Machine-learning estimates, not calculations

Pm-3m SrTiO3(100) on P-4m2 AlGaAs2(112) [zincblende (110)]; ML-estimated r2SCAN+rVV10; work of separation: 0.91 J/m²
Fm-3m Cu(100)/P-42₁c Pd₄Se(100); ML-estimated r2SCAN+rVV10; work of separation: 3.59 J/m²
Fm-3m Th(111) on Im-3m V(110); ML-estimated r2SCAN+rVV10; work of separation: 3.26 J/m²
P6/mmm MgB₂(0001)/P6₃/mmc Cd(0001); ML-estimated r2SCAN+rVV10; work of separation: 1.78 J/m²
Fm-3m HfN(100)/I4/mmm Bi₂O₂Se(103); ML-estimated r2SCAN+rVV10 (remark: this method failed a lab check: work of separation); work of separation: 2.14 J/m²
Fm-3m Co(100)/P4/nmm Bi₂OS₂(001); ML-estimated r2SCAN+rVV10 (remark: this method failed a lab check: work of separation); work of separation: 2.2 J/m²
P21212 Pd7Se4(100) on P-3m1 Ti2O(0001); ML-estimated r2SCAN+rVV10; work of separation: 4.3 J/m²
R-3c Ga2O3(10-11) on Cmcm SnSe(010); ML-estimated r2SCAN+rVV10; work of separation: 0.59 J/m²